Predictions of a model fitted to DFT for materials that may not exist:

formula; symmetry; system; functional; remark; result
YMg₅Al₂; Immm, #71; -; ML-r²SCAN; -; daylight through a 10 nm film 16.3 %
BaMg2As2; Pnma; Te on As's site, in the growth that favours it most; ML-r2SCAN with HSE06 band edges; further charges may be stable; formation energy with Fermi level at valence band top (charge -1) 3.46 eV
Nb12RhPt3; Pmmm; -; ML-r²SCAN; -; density 10.9 g/cm³
La2CoYO6; Fm-3m; -; ML-r2SCAN+U; -; bulk over shear modulus 2.18
Na₁₃Nb₄Pb₁₇; P1̄, #2; -; ML-r²SCAN; -; cohesive energy 2.69 eV/atom
Al₀.₇₅Si₀.₁₁Hf₀.₀₈Ti₀.₀₆O₀.₉₈₉N₀.₄₂₄ glass; -; -; ML-r2SCAN with HSE06's shift; "a learned potential made the glass; this method failed a lab check"; refractive index at 633 nm 1.904
CaMg₅S₂; Immm, #71; -; ML-r²SCAN; -; plasmonic quality −ε1/ε2 at 633 nm 0.56
VTe3I; Pmna; -; ML-r2SCAN + spin-orbit coupling; -; valence spin splitting 0.00 meV